ML estimates for real and hypothetical materials (not first-principles results):

We ran ML-DFT-r2SCAN on GdO2SeY (I4mm) and found that its estimated Eg is 2.63 eV.

We ran ML-HSE06 with spin–orbit coupling on the InxGa1−xAs (x = 0.5)–In0.375Ga0.625As0.75Sb0.25 heterointerface on InAs0.625P0.375(001) (remark: this method failed a lab check) and found that its conduction-band offset (second layer minus the first layer) is 0.09 eV.

When the As(0001)–single-layer TiS3 interface is calculated with ML-r2SCAN+rVV10 with HSE06 band edges (remark: this method failed a lab check), the electron barrier height is 0.28 eV.

When the AlxGa1−xSb (x = 0.75)–Cd0.1875Mg0.8125S0.125Se0.875 heterointerface on GaSb(001) is calculated with ML-HSE06 with spin–orbit coupling (remark: this method failed a lab check), the conduction-band offset (second layer minus the first layer) is -0.52 eV.

When the β-(InxGa1−x)2O3 (x = 0.125)–β-AlInxGa1−xO3 (x = 0.25) heterointerface on β-Al0.5Ga1.5O3(−201) is calculated with an ML model of a dielectric-dependent hybrid with spin–orbit coupling (remark: this method failed a lab check), the conduction-band offset (second layer minus the first layer) is 0.68 eV.

We ran ML-DFT-r2SCAN on SmO_x-inserted amorphous SiO2/HfO2 at a cation dose of 3.6×10¹⁴ cm⁻² (remark: a learned potential made the glass; this method failed a lab check; the HfO2 is largely crystalline) and found that its shift in threshold voltage is -0.492 V.

We ran ML-r2SCAN with HSE06 band edges on Mg on La's site in LaMg2TaN4 (Pmn21) (remark: further charges may be stable) and found that its ε(0/-1) − Ev is 0.49 eV.

We ran ML-DFT-r2SCAN on Gd7In2Rh7Si22Ti6 (Cm) and found that its shear modulus is 72 GPa.